At the ML-RPBE level, BaInZn(10-14) [P63/mmc, no. 194] shows an adsorption energy of atomic nitrogen at the GGA-RPBE level of 0.15 eV.
At the ML-RPBE level, Sr3Ga3Si4NiIr2(1 0 -1) [P21/m, no. 11] shows an E_ads of OH (RPBE) of -1.20 eV.
At the ML-DFT-r2SCAN level, Nb4Pt5(1 0 -1) [C2/m, no. 12] shows a DFT-r2SCAN CO adsorption energy of -2.23 eV.
According to an ML model of the study of adsorption in HSE06 (starting from r²SCAN+rVV10's structures), CaMn31C16N16(0001) [R3m, no. 160] has a CO adsorption energy (HSE06) of -1.22 eV.
At the ML-RPBE level, ZrTi2Pd8(2 0 -1) [C2/m, no. 12] shows an adsorption energy of atomic hydrogen at the GGA-RPBE level of -0.37 eV.
At the ML model of the study of adsorption in HSE06 (starting from r²SCAN's structures) level, Ti2TaMo2(1 1 0) [I4/mmm, no. 139] shows a CO adsorption energy (HSE06) of -2.98 eV.
At the ML model of the study of adsorption in HSE06 (starting from r²SCAN's structures) level, the (112) surface of AlGaAs2 [P-4m2] shows an Ead of O using HSE06 of 0.36 eV.
At the ML-RPBE level, Ca3Au2Mn3(20-21) [P-62m, no. 189] shows an adsorption energy of atomic carbon at the GGA-RPBE level of 2.51 eV.